These calculated values have been blurred a little, so none is exact

formula, system, method, "energy lowering upon pairing, F_O(+1) + v_O(+2) → F_O–v_O(+3) [eV]"
polar orthorhombic HfO2, one F atom in place of a host O atom and a vacant O site on neighbouring sites, approximate HSE06, -0.1